This document contains no calculations or measurements, only machine-learned estimates of what each named method would give. Some random noise has been added.

Applied to the 1NN complex of N at a site normally held by Si with one Pt atom in an interstitial position in SiGe, ordered as zinc blende (the real alloy is random), ML-HSE06 gives the binding energy (cost of moving the two defects far apart, all species neutral) as about 1.1 eV.
ML-r2SCAN relaxed adhesion energy (work per area to split the interface, minimized over which surface keeps the impurity) for Mg(0001)/LiF(110) (rock salt structure) with 11.5 Si atoms per square nanometre between film and substrate (remark: not checked against measurements): 0.42 J/m2.
The value we adopt for the ML-HSE06 pairwise binding energy of the first-neighbour pair formed by an extra Au atom between lattice sites and Be occupying one Ge site in germanium (remark: all defects neutral) is 1.23 eV.
In this work, the pairing energy (isolated neutral defects minus neutral pair, positive if bound) for Zn at a site normally held by Ge adjacent to Mg at a site normally held by Ge in SiGe, ordered as zinc blende (the real alloy is random) at the ML-HSE06 level is about 0.8 eV.
The ML-HSE06 functional places the stepwise interstitial binding energy for the complex formed when an interstitial Al atom joins a dopant-vacancy complex of composition Bi3V in germanium (remark: all defects neutral) at about 2.15 eV.
The segregation energy (negative when the best interface site is more stable than a site inside the semiconductor) obtained with ML-r2SCAN for one Te atom in place of a host Ge atom at the interface of Ge(110) with an overlayer of GdSi (remark: an idealized interface) is -4.0 eV.
We report the ML-r2SCAN+rVV10 relaxed separation work for Mo(110)/C-ended ζ-Fe2N-type W2C(110) with 7.5 atoms of S per square nanometre between film and substrate (remark: this method has passed no lab check, and failed one on pairs that react) as 0.94 J/m2.
In the case of a cluster of one Be and two Te substituted next to a vacancy in Ge (remark: all defects neutral), the cumulative binding energy from ML-HSE06 is 5.74 eV.
Q: What is the ML-r2SCAN dopant segregation energy (positive if the dopant prefers the semiconductor interior to every interface site) for an interstitial vanadium atom sitting between the NbGe2 (CrSi2 type) film and the SiGe(110) surface (remark: an idealized interface)? A: -1.9 eV.
The table lists the ML-r2SCAN best-site segregation energy (interface minus semiconductor interior) for a single H interstitial at the interface between amorphous Zr0.7La0.3O1.85 and Si(001) (remark: an idealized interface; a learned potential made the glass) as -1.11 eV.
Q: What is the ML-r2SCAN segregation energy (dopant energy at the best interface site minus that inside the semiconductor) for substitutional Mg at the interface that Si(001) forms with VGe2 (CrSi2 type) (remark: an idealized interface)? A: -3.0 eV.
In the case of the Au-on-Hf substitution as a nearest neighbour of substitutional Al on the Hf site in monoclinic HfO2, the neutral binding energy (referenced to the two isolated neutral defects, positive if pairing is favoured) from ML-HSE06 is 0.8 eV.
Estimated defect-pair binding energy (all species neutral, positive for attraction) for Y substituting for Ge and F substituting for Ge side by side in SiGe, ordered as zinc blende (the real alloy is random) (ML-HSE06): 3.1 eV.
Note on an adsorbed Sc atom paired with the Ni-on-W substitution at nearest-neighbour distance in monolayer WSe2: neutral complex binding energy with ML-HSE06 is 4.5 eV.
Note that the ML-HSE06 binding energy (separated minus paired, all defects neutral) for a defect pair in Ga2O3 (C2/m) with Sc at a site normally held by Ga next to Sb at a site normally held by Ga is about 0.7 eV.
Estimated complex binding energy (sum of the two neutral formation energies minus that of the neutral pair) for the 1NN complex of Ta at an interstitial site with Ni on the Ge sublattice in SiGe (F-43m) (ML-HSE06): about 1.9 eV.
